Machine-learning estimates, not calculations

compound & system & method & complex binding energy for neutral defects (energy released on pairing) [eV] \\
\hline
4H-SiC & Pd-on-Si substitution paired with a Si antisite on the C site & surrogate HSE06 & 1.32 \\